Surrogate-model predictions

Within ML-predicted r2SCAN+rVV10, W(111) (Im-3m) deposited on cubic MgPd(111) is found to have a W_sep of 4.8 J m⁻².
Within ML-predicted r2SCAN+rVV10, trigonal Te(10-10) deposited on tetragonal Ba2SnO4(001) is found to have a W_sep of 0.4 J m⁻².
Within ML-predicted r2SCAN+rVV10, W(110) (Im-3m) deposited on trigonal PbSb2O6(11-20) (remark: this method failed a lab check: work of separation) is found to have a W_sep of 3.4 J m⁻².
Within ML-predicted r2SCAN+rVV10, cubic MgO(100) deposited on orthorhombic PbCl2(100) is found to have a W_sep of 0.2 J m⁻².
Ta(110) on AlPO4(10−12) (berlinite structure) was studied in ML-predicted r2SCAN+rVV10 (remark: this method failed a lab check: a work of adhesion's change between two substrates), where its W_sep equals 1.8 J m⁻².
Within ML-predicted r2SCAN+rVV10, monoclinic LiTa3O8(110) deposited on rhombohedral RbLuO2(10-14) is found to have a W_sep of 0.7 J m⁻².
I4/mmm TaNi2(001) on Fm-3m BaS(100) was studied in ML-predicted r2SCAN+rVV10 (remark: this method failed a lab check: work of separation), where its W_sep equals 1.5 J m⁻².
Within ML-predicted r2SCAN+rVV10, cubic K2S(111) deposited on cubic CdF2(111) is found to have a W_sep of 0.4 J m⁻².
orthorhombic SrBi2Ta2O9(100) deposited on tetragonal BaTiO3(100) was studied in ML-predicted r2SCAN+rVV10, where its W_sep equals 1.7 J m⁻².
Within ML-predicted r2SCAN+rVV10, hexagonal PtSb(10-10) deposited on tetragonal PbBrF(001) (remark: this method failed a lab check: work of separation) is found to have a W_sep of 0.3 J m⁻².
Within ML-predicted r2SCAN+rVV10, P213 RhSi(111) on R-3m Sb2Te2Se(0001) (remark: this method failed a lab check: work of separation) is found to have a W_sep of 1.2 J m⁻².
tetragonal Sm2O2Te(103) deposited on cubic LiZnP(110) was studied in ML-predicted r2SCAN+rVV10, where its W_sep equals 0.8 J m⁻².
Within ML-predicted r2SCAN+rVV10, cubic Ni(100) deposited on orthorhombic K2PtS2(001) (remark: this method failed a lab check: work of separation) is found to have a W_sep of 0.5 J m⁻².
cubic CrN(100) deposited on cubic CdTe(100) was studied in ML-predicted r2SCAN+rVV10, where its W_sep equals 0.7 J m⁻².
Within ML-predicted r2SCAN+rVV10, cubic PdCu3(111) deposited on cubic TmTl(111) is found to have a W_sep of 2.7 J m⁻².
Within ML-predicted r2SCAN+rVV10, hexagonal Pt2Ge(10-10) deposited on tetragonal Ta3B2(100) is found to have a W_sep of 4.4 J m⁻².